Right, the ML-estimated Debye temperature of YbAu3Zr7 is 220 kelvin.
Right, the ML-estimated energy gap of Li1.68Cu0.32ZnSnS4 is 1.80 electronvolts.
Right, the ML-estimated highest phonon frequency of LiK3Cr2O8 is 959 cm⁻¹.
Right, the ML-estimated energy gap of Zn0.4329Cu0.0481Eu2.514O4 is 4.17 electronvolts.
Right, the ML-estimated elastic stiffness constant C12 of GeRu3 is 192 gigapascals.
Right, the ML-estimated bulk modulus of Zn0.6Cd0.4WO4 is 145 gigapascals.
Right, the ML-estimated ionization energy of Cs3P (P6_3/mmc, #194) is 1.9 eV.
Right, the ML-estimated bulk modulus of ZnNbO3F is 130 gigapascals.
Right, the ML-estimated shear modulus of Ti2N2O is 102 gigapascals.
Right, the ML-estimated energy gap of Rb2NaVO4 is 4.18 electronvolts.
Right, the ML-estimated volume per atom V₀ of Ba0.8Pb0.2Ce0.6Y0.3In0.1O2.8 is 17.13 Å³ per atom.
Right, the ML-estimated volume per atom V₀ of CoPt2.8Al0.2 is 14.51 Å³ per atom.
Right, the ML-estimated energy gap of CdSe0.96O0.04 is 1.67 electronvolts.
Right, the ML-estimated Debye temperature of Pt0.1875Ni1.0625Sn is 330 kelvin.
Right, the ML-estimated hardness of ZrNbGe2 is 490 HV.
Right, the ML-estimated volume per atom V₀ of AlIrSm (P-62m, #189) is 19.47 Å³ per atom.